These calculated values have been blurred a little, so none is exact

With approximate HSE, we obtain for Y on Hf's site next to Zr on Hf's site in HfO2 [Pca21] an E_bind (positive means attraction) for Y_Hf^0 + Zr_Hf^0 → (Y_Hf-Zr_Hf)^0 of -0.31 eV.
Calculations on In on Ga's site next to Li on Ga's site in wurtzite GaN [P63mc] with approximate HSE yield an E_bind (positive means attraction) for In_Ga^0 + Li_Ga^2- → (In_Ga-Li_Ga)^2- of -0.1 eV.